Rough figures, taken from calculations and perturbed at random

Q: What does approximate HSE06 give for Ba on Hf's site next to Ca on Hf's site in monoclinic HfO2 (remark: the host may rearrange around Ba_Hf–Ca_Hf(0); the host may rearrange around Ba_Hf(0); the host may rearrange around Ca_Hf(0))?
A: The charge-conserving binding energy for Ba_Hf(0) + Ca_Hf(0) → Ba_Hf–Ca_Hf(0) is 1.55 eV.

Q: What does approximate HSE06 give for the Al_Ga-Cl_O complex in monoclinic Ga2O3?
A: The neutral complex dissociation energy is -0.11 eV.

Task: estimate the approximate HSE06 result for the V_O-H_i pair in cubic Y2O3 (Ia-3).
Answer: pair binding energy (v_O(-1) + H_i(-1) → v_O–H_i(-2)) 0.13 eV

Task: estimate the approximate HSE06 result for the nearest-neighbour pair of substitutional O on the C site and substitutional Ti on the Si site in 4H-SiC.
Answer: binding energy of the neutral pair 1.69 eV